Machine-learning estimates, not calculations

We ran surrogate r2SCAN+rVV10 on hexagonal BaAgSb (10-10) on an α-GaF<sub>3</sub> (01-12) substrate and found that its work of separation is 0.7 J/m².

When trigonal CaMg<sub>2</sub>Bi<sub>2</sub> (0001) on a cubic ruthenium ditelluride (111) substrate is calculated with surrogate r2SCAN+rVV10, the work of separation is 1.1 J/m².

When P63/mmc Zn(0001) on P63/mmc Mg(10-10) is calculated with surrogate r2SCAN+rVV10, the work of separation is 1.3 J/m².

We ran surrogate r2SCAN+rVV10 on cubic tantalum carbide (100) on a tetragonal Nb<sub>4</sub>N<sub>5</sub> (001) substrate and found that its work of separation is 3.5 J/m².

We ran surrogate r2SCAN+rVV10 on orthorhombic Ti<sub>6</sub>Ge<sub>5</sub> (010) on a CuAu-I-type platinum manganese (001) substrate and found that its work of separation is 3.4 J/m².

We ran surrogate r2SCAN+rVV10 on Pm-3m SmRh(111) on I4/mmm NbPd3(112) and found that its work of separation is 3.4 J/m².

When the TaN-terminated ditantalum nitride (11−21)/hafnium (0001) interface is calculated with surrogate r2SCAN+rVV10 (remark: this method has passed no lab check, and failed one on pairs that react), the work of separation is 4.6 J/m².

When body-centered cubic vanadium (110) on a hexagonal zirconium diboride (0001) substrate is calculated with surrogate r2SCAN+rVV10, the work of separation is 6.7 J/m².

When cubic TmAu (110) on a monoclinic zirconium tritelluride (10-1) substrate is calculated with surrogate r2SCAN+rVV10, the work of separation is 1.7 J/m².

When MgCu2-type ZrW<sub>2</sub> (111) on a rhombohedral NaRhO<sub>2</sub> (0001) substrate is calculated with surrogate r2SCAN+rVV10 (remark: this method failed a lab check: work of separation), the work of separation is 2 J/m².

We ran surrogate r2SCAN+rVV10 on tetragonal diplatinum silicide (100) on a monoclinic Ba<sub>2</sub>ZnO<sub>3</sub> (001) substrate (remark: this method failed a lab check: work of separation) and found that its work of separation is 1.5 J/m².

We ran surrogate r2SCAN+rVV10 on the TiO2-terminated strontium titanate (001)/AgMg (110) interface (remark: this method failed a lab check: a work of adhesion's change between two substrates) and found that its work of separation is 1.3 J/m².

When C2/c BiO2(11-1) on R-3m CuRhO2(01-12) is calculated with surrogate r2SCAN+rVV10, the work of separation is 1.6 J/m².

When cubic LiZn (100) on a rhombohedral diyttrium carbide (0001) substrate is calculated with surrogate r2SCAN+rVV10, the work of separation is 1.7 J/m².

We ran surrogate r2SCAN+rVV10 on hexagonal LaGa<sub>2</sub> (0001) on a hexagonal close-packed osmium (0001) substrate and found that its work of separation is 3.7 J/m².

When CaF2-type nickel disilicide (110) on a cubic aluminum phosphide (110) substrate is calculated with surrogate r2SCAN+rVV10 (remark: this method failed a lab check: work of separation), the work of separation is 1.6 J/m².